A fitted model's guesses for real and hypothetical materials (not first-principles results):

Formula; Symmetry; Case; Functional; Result
triclinic C18H14BrFO2; P-1; -; ML-r2SCAN+rVV10; valence-band hole effective mass 10 m_0
F-43m TiCoSb(110) on Fm-3m CaTe(100); -; -; ML-r2SCAN+rVV10 with HSE06 band edges; valence band discontinuity ΔEv (positive if higher in the film) 0.8 eV
Cu5Ge2B; I4/mcm; (110) surface; ML-r2SCAN; workfunction 4.7 eV
trigonal GeSi4Cl2; P-3m1; -; ML-r2SCAN+D4; ΔHf -0.5 eV atom⁻¹